# Neural-network predictions for known or invented materials

| compound | symmetry | case | theory | remark | result |
|---|---|---|---|---|---|
| ZnxMg1−xS (x = 0.0625)/AlxGa1−xAs (x = 0.5) heterojunction, strained to InP (110) | - | - | ML-HSE06+SOC | this method failed a lab check | Ec(Al0.5Ga0.5As) - Ec(Zn0.0625Mg0.9375S) -0.3 eV |
| In0.3125Ga0.6875As0.875Sb0.125/ZnSe heterojunction, strained to In0.4375Al0.5625As0.375P0.625 (001) | - | - | ML-HSE06+SOC | this method failed a lab check | Ec(ZnSe) - Ec(In0.3125Ga0.6875As0.875Sb0.125) 0.4 eV |
| film of HgIn(11-20) on hexagonal CdS(0001)A | - | - | ML-r²SCAN+rVV10 with HSE06 band edges | this method failed a lab check | barrier height ΦBn 0.4 eV |
| C6H9Br2IN2 | I4mm | - | ML-r²SCANh | - | clamped-ion dielectric permittivity ε(∞) 3.1 |
| CaIrAl5 | P4/mmm | - | ML-DFT-r2SCAN | - | modulus of elasticity in shear 65 GPa |
| Ge18H26N4NiO4 | P-1 | - | ML-r²SCAN+rVV10 | - | hole effective mass mh* 4 m_0 |
| SrHf(BO3)2 | R-3 | (10-14) surface | ML-r²SCAN+rVV10 | - | ionization potential (IP) 6.5 eV |
| Mg2Sr3Sb | P-3m1 | Mg and Sb on each other's sites, charge: 0 | ML-DFT-r2SCAN | - | total energy change on exchanging the positions of two nearby atoms 0.6 eV |
| LiSi2Ag | Fm-3m | - | ML-DFT-r2SCAN | - | predicted VBM–CBM gap 0.0 eV |
| Zr | P63/mmc | dilute Ge solute | ML-DFT-r2SCAN | - | impurity solution energy relative to its pure element -1.1 eV |
| BaZr2F10 | C2/c | (0 0 1)-oriented surface, from the bulk band edges | ML-DFT-r2SCAN | - | ionization potential (IP) 9.8 eV |
| In0.75Al0.25P/In0.5625Al0.4375As on Ge(110) | - | - | ML-HSE06+SOC | this method failed a lab check | Ec(In0.5625Al0.4375As) - Ec(In0.75Al0.25P) -0.2 eV |
| AgZn2ScS4 | I-4 | carriers: holes | ML-HSE06 with spin-orbit coupling where it matters, averaged at 300 K | - | average hole effective mass (HSE06) 2.1 m_0 |
| monolayer ZrSe2 on 1T-TaSe2 | - | - | ML-r²SCAN+rVV10 with HSE06 band edges | this method failed a lab check | barrier height ΦBn 0.3 eV |
| LaMg3 | P63/mmc | - | ML-PBEsol+SOC | - | electron-phonon resistivity at 300 K 58 micro-ohm cm |
| K2MoSe4 | Pnma | (111) surface | ML-r²SCAN+rVV10 | - | ionization potential (IP) 5.0 eV |